ML-r2SCAN gives AlBaGe5O2N7 (P1, no. 1) a bulk modulus B of 122 GPa.
ML-HSE06 gives the (110) facet of TlSeH (I4/m, no. 87) (from the bulk band edges) an ionization energy of 5.00 eV.
ML-r2SCAN gives HgBeY4S8 (P4/mbm, no. 127) a bulk modulus B of 73 GPa.
ML-r2SCAN+rVV10 with HSE06 band edges gives R-3m Sr3V2O8(0001) on R-3m NaInSe2(01-12) a valence-band edge of Sr3V2O8 above that of NaInSe2 of 0.44 eV.
ML-r2SCAN gives Fe0.53Ta0.31B0.16 glass (remark: a learned potential made the glass) a formation energy E_f of 0.03 eV/atom.
ML-r2SCAN gives Hf6C4As (Cmcm, no. 63) a bulk modulus B of 205 GPa.
ML-r2SCAN predicts that V_Ni× in Ni2Sr (Fd-3m, no. 227) (at the Ni-rich extreme) has an E_form of 0.46 eV.
ML-r2SCAN gives GdSi on ZnS(110) an interfacial energy γ of -1.20 J/m^2.
ML-r2SCAN predicts that InYS3 (Pnma, no. 62) has a shear modulus G of 31.4 GPa.
ML-PBEsol + spin-orbit coupling gives PdTbGe (P-62m, no. 189) a ρ(300 K) of 54 micro-ohm cm.
ML-r2SCAN predicts that ZnCdSi2N4 (I-4, no. 82) has a shear modulus G of 105 GPa.
ML-r2SCAN+U predicts that BaMo2O16P4 (P2_1/c, no. 14) (remark: without LO-TO splitting) has a maximum zone-center phonon frequency (no LO-TO splitting) of 1258 1/cm.
ML-r2SCAN+rVV10 gives ZnZrSb2 (R-3m) a bulk modulus B of 76 GPa.
ML-r2SCAN+U gives CrRuCaO5 (Pbca, no. 61) a bulk modulus B of 147 GPa.
ML-r2SCAN predicts that the (11-1) facet of CaN2H4 (P2_1/c, no. 14) has an ionization energy of 4.41 eV.
ML-r2SCAN+rVV10 gives amorphous Ge0.49In0.34P0.17O1.915 (remark: a learned potential made the glass) a material density of 4.70 g/cm^3.
ML-HSE06 gives amorphous AlSiSrOxNy (Al:Si:Sr = 49:32:19, O:N = 92:8) (remark: a learned potential made the glass) a predicted E_g including tail states of 4.64 eV.
ML-r2SCAN predicts that amorphous SiLaOxNy (Si:La = 89:11, O:N = 94:6) (remark: a learned potential made the glass) has an ε(0) of 5.81.
ML-r2SCAN gives V_Mg× in In3RhMgLa (Pmma, no. 51) (at the Mg-rich extreme) an E_form of 1.54 eV.
ML-r2SCAN+rVV10 predicts that Bi2Al4O9(001) covered by LuMg(100) (remark: this method failed a lab check) has an ideal work of separation (W_sep) of 4.60 J/m^2.
ML-r2SCAN gives the (010) facet of ULi2Se3 (Cm, no. 8) a surface formation energy of 0.48 J/m^2.
ML-HSE06 + spin-orbit coupling predicts that In0.6875Ga0.3125As0.8125P0.1875/In0.875Ga0.125As on GaSb(001) (remark: this method failed a lab check) has a valence-band edge of In0.6875Ga0.3125As0.8125P0.1875 above that of In0.875Ga0.125As of 0.04 eV.
ML-HSE06 predicts that ZnRb6Se4 (P6_3mc, no. 186) has a high-frequency dielectric constant of 3.62.
ML-r2SCAN predicts that the LaCu2/AlSb(001) metal-semiconductor junction has an interfacial energy γ of -0.80 J/m^2.